Estimated by a model fitted to DFT

formula	theory	remark	result
Cr(110)–BaWO4(101) interface	ML-predicted r²SCAN+rVV10	this method failed a lab check: a work of adhesion's change between two substrates	separation work 0.7 J/m^2
LiAlGe(110) [F-43m] grown on RbHoSe2(10-14) [R-3m]	ML-predicted r²SCAN+rVV10	-	ideal work of separation (W_sep) 0.7 J/m^2
SrSb2O6(10-11) [P-31m] grown on HfO2(110) [Fm-3m]	ML-predicted r²SCAN+rVV10	-	ideal work of separation (W_sep) 2 J/m^2
Au(110) [Fm-3m] grown on Ag2BaSnSe4(001) [I222]	ML-predicted r²SCAN+rVV10	this method failed a lab check: work of separation	ideal work of separation (W_sep) 1 J/m^2
Ti3Al(10-10) [P63/mmc] grown on Ga(111) [Cmce]	ML-predicted r²SCAN+rVV10	-	ideal work of separation (W_sep) 3.4 J/m^2
Sn(100) [I41/amd] grown on LiRhO2(10-14) [R-3m]	ML-predicted r²SCAN+rVV10	this method failed a lab check: work of separation	ideal work of separation (W_sep) 1.7 J/m^2
CoGa(110) [Pm-3m] grown on NbRuSb(100) [F-43m]	ML-predicted r²SCAN+rVV10	this method failed a lab check: work of separation	ideal work of separation (W_sep) 2.2 J/m^2
Sb2Te2Se(0001) [R-3m] grown on CaZnF4(112) [I41/a]	ML-predicted r²SCAN+rVV10	-	ideal work of separation (W_sep) 0.3 J/m^2
MoC(11-20) [P-6m2] grown on PbClF(001) [P4/nmm]	ML-predicted r²SCAN+rVV10	this method failed a lab check: work of separation	ideal work of separation (W_sep) 0.7 J/m^2
Pnma HfSi(210) on Pnma NiSi(011)	ML-predicted r²SCAN+rVV10	-	ideal work of separation (W_sep) 2.9 J/m^2
Ge(110) [Fd-3m] grown on ZnO(11-20) [P63mc]	ML-predicted r²SCAN+rVV10	-	ideal work of separation (W_sep) 1.6 J/m^2
As2O5(100) [P212121] grown on TlBiS2(10-14) [R-3m]	ML-predicted r²SCAN+rVV10	-	ideal work of separation (W_sep) 1.3 J/m^2